Compound, Symmetry, Theory, Remark, Result
YGa2 on top of CdS (000-1), -, ML-r2SCAN with HSE06 band edges, this method failed a lab check, electron injection barrier 0.13 eV
monolayer WSSe (Se side down) on TiS2, -, ML-r2SCAN+rVV10, -, work of adhesion W_adh for rigid separation 0.30 J/m^2
hexagonal TaCoGa, P-62m, ML-r2SCAN, -, ωp 1.75 eV
Cu3Ni(OH)6F2, R-3m, ML-r2SCAN+U and HSE06, -, static εr 6.7